Estimates, from a fitted model

# ML-estimated bulk modulus [GPa]
Rb7Ge3SeF23 22.8
GdP12 41.1
Zn0.83Fe0.17Se 59
CoCrCuO4 127
SnLi2Ge3O9 91
Re0.92Be0.08 361
Ta3H7 175
Ti0.01Y0.99Cl3 17.9
SmMn0.2Sc0.8O3 173
Ga3Si2RuRh 143
Cs0.01K0.99Br 15.1
cubic Ba0.92Ni4Sb6Sn6 (space group Im-3) 86
Ca2GdSbO6 144
orthorhombic Cu3Si (space group Cmcm) 145
ReSrH9 26.5
Sc2ErNa3O6 102
Ir0.17Rh0.83 282
Cu4N 121
Zn2Si 77
Ni3Pb 144
MoFeHf 180
ZnAsO2Br 30.1
VNaSe2 55
NaSeSi2O6 55
Fe0.6Co0.4Ge2 136
Si4W 183
V5Ce3Li2O18 78
cubic Ru0.5Rh0.5S1.97 (space group Pa-3) 170
Zr2HfTb2CaO10 160
Mn0.98Mg0.01Ca0.0099Ba0.0001CO3 111
SnCaP 47.5
Mg0.25Ni0.75O 184